formula; space group; theory; surface energy per unit area [J/m2]
Pt₂Te₃(101̄1) surface; P3̄m1; ML-r2SCAN+rVV10; 0.64